At the ML-r2SCAN+rVV10 level, P63/mmc Al5C3N(0001) on Fd-3m Ga(111), fit 2 (remark: this method failed a lab check) shows a work of separation of 0.87 J m⁻².
At the ML-r2SCAN+rVV10 level, Cs3KNp2Te6 (C2/m) (remark: without LO-TO splitting) shows a top zone-centre optical mode of 154 1/cm.